Within ML-HSE06 hybrid DFT, the point defect V_F in K3Ag5F16 (P422) (remark: further charges may be stable) is found to have a charge-state transition level (+/0) referenced to the VBM of 0.94 eV.

The point defect O_i in GaO (P4_2/m) was studied in ML-r²SCAN with HSE06 band edges (remark: further charges may be stable), where its charge-state transition level (+/0) referenced to the VBM equals 0.65 eV.

Mo on V's site in BiVO4 (I41/amd) was studied in ML-r²SCAN with HSE06 band edges (remark: further charges may be stable), where its charge-state transition level (+/0) referenced to the VBM equals 3.07 eV.

The point defect N_Y in KY(NH2)4 (C2/c) was studied in ML-HSE06 hybrid DFT (remark: further charges may be stable), where its charge-state transition level (+/0) referenced to the VBM equals 1.32 eV.